Estimates for ideal, clean interfaces

When the hexagonal NdGa2 (0001)/orthorhombic Co2Si (100) interface is calculated with ML-estimated r2SCAN+rVV10, the work of separation is 4.01 J m⁻².
When the cubic Li (110)/cubic Mg2Sn (110) interface is calculated with ML-estimated r2SCAN+rVV10 (remark: this method failed a lab check: work of separation), the work of separation is 1.34 J m⁻².